Surrogate-model predictions

crystal  theory  remark  work of separation [J/m²]
hexagonal Ta₅N₆(0001)/cubic PrB₆(111) junction  ML-r²SCAN+rVV10  -  2.2
rhombohedral NiS(112̄0)/bcc Na(110) junction  ML-r²SCAN+rVV10  -  1.89
Co(0001)–HfGeO₄(001) (scheelite structure) interface  ML-r²SCAN+rVV10  this method failed a lab check: a work of adhesion's change between two substrates  1.23
Pbam Pb3O4(100) on Fm-3m ZrO2(110)  ML-r²SCAN+rVV10  -  1.11
hexagonal Nb₂GaC(0001)/orthorhombic Y₃Ge₅(010) junction  ML-r²SCAN+rVV10  -  3.17
cubic FeCo(110)/cubic CdSe(100) junction  ML-r²SCAN+rVV10  this method failed a lab check: work of separation  1.86
P6/mmm YGa2(0001) on Fm-3m TiN(100)  ML-r²SCAN+rVV10  -  1.64
Heusler Co₂FeSi(110)/β-ZrMo₂O₈(001) junction  ML-r²SCAN+rVV10  this method failed a lab check: work of separation  1.72
orthorhombic Mo₂C(010)/cubic Ge(111) junction  ML-r²SCAN+rVV10  this method failed a lab check: work of separation  2.84
cubic TaIr₃(100)/orthorhombic IrGe(011) junction  ML-r²SCAN+rVV10  -  4.09
tetragonal Sn(101)/orthorhombic V₃B₄(001) junction  ML-r²SCAN+rVV10  -  3.23
CuPd(110) on Mo-ended MoB2(0001) (rhombohedral MoB2 structure)  ML-r²SCAN+rVV10  this method has passed no lab check, and failed one on pairs that react  4.28
Pm-3m BaMoO3(100) on Pnnm In4Se3(100)  ML-r²SCAN+rVV10  this method failed a lab check: work of separation  1.13
P63/mmc Hf2S(0001) on Fm-3m HoTe(100)  ML-r²SCAN+rVV10  -  2.11
hexagonal Co(101̄1)/tetragonal CuAlS₂(101) junction  ML-r²SCAN+rVV10  this method failed a lab check: work of separation  1.81
cubic HfRu(110)/orthorhombic Nb₂B₃(010) junction  ML-r²SCAN+rVV10  -  4.45